Machine-learning estimates, not calculations

Compound & Space group & Case & Method & Remark & Result \\
\hline
bixbyite In2O3 & Ia-3 & complex of calcium replacing an indium atom and fluorine replacing an oxygen atom & estimated HSE06 & shallow levels aren't counted & energy of the +1/0 transition below the conduction band bottom 2.27 eV \\
zinc-blende ZnS & - & nearest-neighbor pair of a K_i interstitial and a potassium atom at an interstitial site & surrogate HSE06 & shallow levels aren't counted & depth of the +2/0 level below the CBM 0.71 eV \\
theta-Al2O3 & C2/m & complex of Fe substituting for Al and Ge at an Al site & estimated HSE06 & shallow levels aren't counted & distance of the +1/0 level below the conduction band 3.25 eV \\
cubic AlAs & - & Fe on Al's site next to interstitial Na & ML-estimated HSE06 & shallow levels aren't counted & +1/0 transition level relative to the CBM (downward) 1.51 eV \\
ferroelectric orthorhombic HfO2 & - & Cd on Hf's site next to Nb on Hf's site & ML-HSE06 & shallow levels aren't counted & energy of the -1/-2 transition below the conduction band bottom 1.86 eV \\
Si2N2O & Cmc21 & nearest-neighbor pair of a Fe atom at an interstitial site and Sn in place of one Si atom & ML-HSE06 & shallow levels aren't counted & charge transition level (0/-1) below the conduction band minimum 2.02 eV \\
HfZrO4 & Pc & Fe in place of one Zr atom next to Sb at a Zr site, an ordered alloy & ML-predicted HSE06 & shallow levels aren't counted & E_C − ε(-4/-5) 0.03 eV \\
monoclinic ZrO2 & P21/c & Lu_Zr-N_O pair & ML-HSE06 & shallow levels aren't counted & +3/+1 transition level relative to the CBM (downward) 3.51 eV \\
4H-SiC & - & Sn on Si's site next to interstitial N & ML-estimated HSE06 & shallow levels aren't counted & ε(+1/0) measured down from the conduction band edge 2.06 eV \\
β-Ga2O3 & - & single Se atom replacing O and an interstitial Cu atom side by side & ML-estimated HSE06 & shallow levels aren't counted & energy of the +1/-1 transition below the conduction band bottom 0.09 eV \\
bulk 2H-MoS2 & - & Zr replacing a Mo atom paired with the Mo vacancy & ML-estimated HSE06 & shallow levels aren't counted & energy of the -2/-3 transition below the conduction band bottom 0.46 eV \\
wurtzite GaN & - & extra Fe atom between lattice sites and one P atom in place of a host N atom side by side & ML-predicted HSE06 & shallow levels aren't counted & distance of the +3/+2 level below the conduction band 2.95 eV \\
wurtzite aluminium nitride & - & complex formed by a substitutional Sc impurity at the Al site and an interstitial vanadium atom & ML-estimated HSE06 & shallow levels aren't counted & transition level below conduction band (+3/+2) 4.18 eV \\